Approximate values: calculated results with some random noise added.

We report the approximate r²SCAN 3D migration energy E_m (upper bound) for interstitial zinc (Zn_i) diffusion in θ-Al2O3 (C2/m, q = 0) as about 2.75 eV.
For interstitial iron (Fe_i) diffusion in θ-Al2O3 (C2/m, q = +1, unpaired electrons: 3), approximate r²SCAN gives the 3D migration energy E_m (upper bound) as 2.5 eV.
Going by approximate r²SCAN, the 3D migration energy E_m (upper bound) for Br migration by the interstitial mechanism in SiC (P63mc, 4H, charge -1) should be about 1.92 eV.
What does approximate r²SCAN give for the 3D migration energy E_m (upper bound) of interstitial hafnium (Hf_i) diffusion in zircon-type ZrSiO4 (I4_1/amd, q = +2) (remark: In r2SCAN a form with the displaced host atom further from the guest, or the host further rearranged, lies up to 0.1 eV below the lowest compact form)? 2.0 eV.
The approximate r²SCAN result for the 3D migration energy E_m (upper bound) of tantalum-vacancy-assisted migration of tantalum-site cobalt in WC-type TaN (P-6m2) is about 4.3 eV.
This section concerns aluminum-vacancy-assisted migration of aluminum-site magnesium in wurtzite AlN (P6_3mc, q = -4) (remark: The guest and the vacancy have formal charges of one sign, so they may repel, and be kept together only by the definition), whose 3D migration energy E_m (upper bound) in approximate r²SCAN is about 3.1 eV.
Note that the approximate r²SCAN 3D migration energy E_m (upper bound) for interstitial bromine (Br_i) diffusion in ordered ferroelectric Hf0.5Zr0.5O2 (Pc, q = -1) (remark: In r2SCAN a form with the displaced host atom further from the guest, or the host further rearranged, lies up to 0.6 eV below the lowest compact form) is about 2.5 eV.
Method: approximate r²SCAN; property: 3D migration energy E_m (upper bound); structure: tantalum-vacancy-assisted migration of tantalum-site aluminum in WC-type TaN (P-6m2) (remark: 2 of the search's elastic bands or relaxations gave no result, which could hide a lower path); value: 3.98 eV.
